amorphous B0.52Al0.4P0.08O1.58 / ML-r2SCAN+rVV10 (remark: a learned potential made the glass) / Young's modulus 63 GPa
amorphous Ba0.54Ta0.37P0.09O1.69 / ML-r2SCAN+rVV10 (remark: a learned potential made the glass) / Young's modulus 48.1 GPa
amorphous In0.89Ga0.06Ge0.05O1.525 / ML-r2SCAN+rVV10 (remark: a learned potential made the glass) / Young's modulus 108 GPa
amorphous Bi0.51Ta0.49O1.99 / ML-r2SCAN+rVV10 (remark: a learned potential made the glass) / Young's modulus 66 GPa
amorphous Si0.67B0.3Zr0.03OxNy (N/(N+O) = 0.59) / ML-r2SCAN+rVV10 (remark: a learned potential made the glass) / Young's modulus 150 GPa
amorphous Si93N7 at 2.399 g/cm³ / ML-r2SCAN+rVV10 (remark: a learned potential made the glass) / Young's modulus 123 GPa
amorphous Ta0.67Hf0.33OxNy (N/(N+O) = 0.53) / ML-r2SCAN+rVV10 (remark: a learned potential made the glass) / Young's modulus 153 GPa
amorphous Lu38Si34Y19Ba9 oxide / ML-r2SCAN+rVV10 (remark: a learned potential made the glass) / Young's modulus 90 GPa
amorphous Co49N17Zr34 (mass density 2.304 g cm⁻³) / ML-r2SCAN+rVV10 (remark: a learned potential made the glass) / Young's modulus 150 GPa
amorphous In0.56Sn0.24Zn0.12Ga0.08O1.56 / ML-r2SCAN+rVV10 (remark: a learned potential made the glass) / Young's modulus 112 GPa
PbO-ZrO2-Nb2O5-WO3 glass (molar ratio 48.7:37:5.8:8.5) / ML-r2SCAN+rVV10 (remark: a learned potential made the glass) / Young's modulus 51.4 GPa
amorphous Hf0.45Zr0.38Y0.17OxNy (N/(N+O) = 0.16) / ML-r2SCAN+rVV10 (remark: a learned potential made the glass) / Young's modulus 142 GPa
amorphous Ge5Se8Si7Te80 / ML-r2SCAN+rVV10 (remark: a learned potential made the glass) / Young's modulus 18.1 GPa
amorphous Ti0.6Hf0.22Zr0.18O2 / ML-r2SCAN+rVV10 (remark: a learned potential made the glass) / Young's modulus 133 GPa
amorphous Ge40Nb6Sb22Se32 / ML-r2SCAN+rVV10 (remark: a learned potential made the glass) / Young's modulus 38.5 GPa
amorphous Si0.69Ca0.26Zr0.05O1.74 / ML-r2SCAN+rVV10 (remark: a learned potential made the glass) / Young's modulus 68 GPa